Surrogate-model predictions

Formula  Symmetry  Case  Theory  Binding energy of the complex formed via Li_Hf(-3) + Ta_Hf(-5) → Li_Hf–Ta_Hf(-8) [eV]
HfO2  Pca21  Ta at a Hf site beside Li substituting for Hf  surrogate HSE06  -1.63